* RbSr2Cl5 (P21/c): ML-r2SCAN+rVV10 shifted to the HSE06 gap zero-frequency electronic refractive index 1.68
* Ce2ZrPbSe2O5 (P1): ML-r2SCAN shifted to the HSE06 gap zero-frequency electronic refractive index 2.53
* Cs4MgCl6 (R-3c): ML-r2SCAN shifted to the HSE06 gap zero-frequency electronic refractive index 1.63
* Na5Cr5Si2Sn3Se20 (Pnma): ML-r2SCAN+rVV10 shifted to the HSE06 gap zero-frequency electronic refractive index 2.72
* YVF6 (Fm-3m): ML-r2SCAN+U shifted to the HSE06 gap zero-frequency electronic refractive index 1.404
* Ba8Rh7SbF40 (P-1): ML-r2SCAN shifted to the HSE06 gap zero-frequency electronic refractive index 1.70
* Cs2Li4Fe2O5 (P42/mnm): ML-r2SCAN+U shifted to the HSE06 gap zero-frequency electronic refractive index 1.88
* Mg14NiBeO16 (Pmmm): ML-r2SCAN+U shifted to the HSE06 gap zero-frequency electronic refractive index 1.70
* C3H5KN4O3P (P21/c): ML-r2SCAN+rVV10 shifted to the HSE06 gap zero-frequency electronic refractive index 1.65
* RbBeInSe3 (Cmcm): ML-r2SCAN shifted to the HSE06 gap zero-frequency electronic refractive index 2.40
* Co2AgI3F18 (R-3): ML-r2SCAN+rVV10 shifted to the HSE06 gap zero-frequency electronic refractive index 1.68
* SrTi14ZnNiO28 (Imm2): ML-r2SCAN+U shifted to the HSE06 gap zero-frequency electronic refractive index 2.47
* Li3ICl2 (Immm): ML-r2SCAN+rVV10 shifted to the HSE06 gap zero-frequency electronic refractive index 1.81
* CaH3SBr3 (Cm): ML-r2SCAN+rVV10 shifted to the HSE06 gap zero-frequency electronic refractive index 1.75
* Ba3Ce2HfN6 (C2/m): ML-r2SCAN shifted to the HSE06 gap zero-frequency electronic refractive index 2.96
* K2CaCoF6 (R-3m): ML-r2SCAN+U+rVV10 shifted to the HSE06 gap zero-frequency electronic refractive index 1.441
* FrNaBr2F8 (C2/m): ML-r2SCAN shifted to the HSE06 gap zero-frequency electronic refractive index 1.60
* Cs4Rb4Na2I5Br5 (I4/m): ML-r2SCAN shifted to the HSE06 gap+SOC zero-frequency electronic refractive index 1.69
* Zn3O2S (Cmc21): ML-r2SCAN+rVV10 shifted to the HSE06 gap zero-frequency electronic refractive index 2.10
* Ge12H14O3 (P-1): ML-r2SCAN+rVV10 shifted to the HSE06 gap zero-frequency electronic refractive index 2.29
* CuSO3 (P21/m): ML-r2SCAN+rVV10 shifted to the HSE06 gap zero-frequency electronic refractive index 1.90
* Ca2Ga6O11 (Pnnm): ML-r2SCAN shifted to the HSE06 gap zero-frequency electronic refractive index 1.81
* Cs2NbAs3Se10O (P1): ML-r2SCAN+rVV10 shifted to the HSE06 gap zero-frequency electronic refractive index 2.52
* KCoMo9O6F15 (Pmn21): ML-r2SCAN+U shifted to the HSE06 gap zero-frequency electronic refractive index 1.94
* LaWAlO6 (P21): ML-r2SCAN shifted to the HSE06 gap zero-frequency electronic refractive index 2.06
* Sr10P3F11 (Pc): ML-r2SCAN shifted to the HSE06 gap zero-frequency electronic refractive index 1.96
* Al2FeGaO6 (P1): ML-r2SCAN+U shifted to the HSE06 gap zero-frequency electronic refractive index 1.93
* PuNp7H8S4O4 (P-3): ML-r2SCAN shifted to the HSE06 gap zero-frequency electronic refractive index 2.74
* Sr3Yb2O5Cl2 (I4/mmm): ML-r2SCAN shifted to the HSE06 gap zero-frequency electronic refractive index 1.74
* Ca4MnN4 (Pnma): ML-r2SCAN shifted to the HSE06 gap zero-frequency electronic refractive index 2.42
* Sr3MoN4 (C2/c): ML-r2SCAN shifted to the HSE06 gap zero-frequency electronic refractive index 2.30
* NiMnBi2S6 (P21/c): ML-r2SCAN+U shifted to the HSE06 gap zero-frequency electronic refractive index 3.90